Surrogate-model predictions for possibly hypothetical materials.

Within ML-r2SCAN, Mg4Al2Si2O11 (space group P4bm) is found to have a K/G of 1.8.
Within ML-r2SCAN, La3Ti2GaFeS4O7 (space group #14) (at 300 kelvin) is found to have a lattice thermal conductivity along [001] of 1.9 W/(m K).
HgCo2Rh (space group #123) was studied in ML-r2SCAN, where its spin polarization of the current equals 45 %.
A tungsten-on-germanium antisite in In2WO4(GeO3)2 (space group #14) (growth conditions giving the lowest defect formation energy) was studied in ML-r²SCAN+rVV10 with HSE06 band edges (remark: further charges may be stable), where its formation energy E_f of the defect with charge 0 for a Fermi level at the top of the valence band equals 2.1 eV.
Li2SnBr6 (space group #162) was studied in ML-r²SCAN with spin–orbit coupling, where its α (VB spin splitting) equals 0.000 eV Å.
Mn4Rh3Pt (space group P4/mmm) was studied in ML-r2SCAN, where its hyperbolic bandwidth equals 0.00 eV.
Within ML-r²SCAN+rVV10, Cr2Se2ICl (space group #25) is found to have a cohesive energy with SOC of 3.5 eV per atom.
Within ML-r²SCAN+rVV10, La8As3NAu4 (space group #166) is found to have a lowest unscreened intraband plasma energy over electric-field directions of 1.6 eV.
Within ML-r2SCAN, La3PuPa4PO19 (space group #204) is found to have an n-type DOS effective mass of 14 mₑ.
Within ML-r2SCAN, RaSrGa8Se2O20 (space group #5) is found to have a largest energy harvesting figure of merit e31,f²/ε of 3.2 GPa.
Within ML-r2SCAN, CsSbF6 (space group #148) is found to have an electron effective mass in the ab plane of 0.9 mₑ.
Within ML-r²SCAN+rVV10, MgMoO3(TeO3) (space group #146) is found to have an n-type DOS effective mass of 5 mₑ.